ML-HSE06 hybrid DFT predicts that monoclinic Mo2 O8 Sn1 (C2/m) (remark: without LO-TO splitting) has a highest zone-center phonon of 1023 cm-1.